At the ML-r²SCAN+rVV10 with HSE06 band edges level, a film of tetragonal InGaAs2(100) [zincblende (110)] on orthorhombic TcP3(100) shows a band offset VBM(InGaAs2) − VBM(TcP3) of 0.19 eV.

According to ML-r²SCAN+rVV10 with HSE06 band edges, a film of C-type Dy2O3(110) on cubic GaSb(111)A (remark: 4f levels left out) has a band offset VBM(Dy2O3) − VBM(GaSb) of -3.65 eV.